Rough figures, taken from calculations and perturbed at random

Within approximate hybrid DFT (HSE06), the Sn_Hf–Sr_Hf center in monoclinic hafnium oxide (remark: the host may rearrange around Sn_Hf–Sr_Hf(+1); a lower state of Sn_Hf–Sr_Hf(+1) may be missing; the host may rearrange around Sr_Hf(+1)) is found to have a binding energy (Sn_Hf^0 + Sr_Hf^+1 → (Sn_Hf–Sr_Hf)^+1, positive means attraction) of 0.6 eV.
Within approximate hybrid DFT (HSE06), the Li_Ga–Mn_Ga center in wurtzite gallium nitride is found to have a binding energy (Li_Ga^-2 + Mn_Ga^0 → (Li_Ga–Mn_Ga)^-2, positive means attraction) of 0.45 eV.
The C_O–N_O center in α-alumina [R-3c, rhombohedral] was studied in approximate hybrid DFT (HSE06) (remark: C_O–N_O(+5) may not be converged; the host may rearrange around C_O–N_O(+3)), where its transition level (+5/+3) above Ev equals 1.37 eV.
The C_Si–P_Si center in 4H-silicon carbide [P63mc, hexagonal] was studied in approximate hybrid DFT (HSE06), where its binding energy (C_Si^0 + P_Si^+1 → (C_Si–P_Si)^+1, positive means attraction) equals -0.07 eV.
The Al_Zr–La_Zr center in monoclinic zirconia [P21/c, monoclinic] was studied in approximate hybrid DFT (HSE06) (remark: the host may rearrange around Al_Zr–La_Zr(0)), where its binding energy (neutral defects, positive means attraction) equals 2.37 eV.
The As_C–H_i center in cubic diamond (carbon) was studied in approximate hybrid DFT (HSE06), where its binding energy (neutral defects, positive means attraction) equals 1.96 eV.
Within approximate hybrid DFT (HSE06), the F_O–Va_Si center in quartz (silica) [P3221, trigonal] (remark: F_O–v_Si(-3) may not be converged) is found to have a triple acceptor level (-2/-3) above Ev of 5.06 eV.
Be on Al's site next to Y on Al's site in wurtzite AlN [P63mc] was studied in approximate hybrid DFT (HSE06), where its binding energy (Be_Al^-1 + Y_Al^0 → (Be_Al–Y_Al)^-1, positive means attraction) equals 0.72 eV.
Within approximate hybrid DFT (HSE06), the Ta_Hf–O_i center in HZO (HfZrO4) [Pc, monoclinic] (an ordered alloy) (remark: the host may rearrange around Ta_Hf–O_i(-3); the host may rearrange around Ta_Hf–O_i(-4); some electrons of Ta_Hf–O_i(-4) may be the host's own) is found to have a transition level (-3/-4) above Ev of 5.09 eV.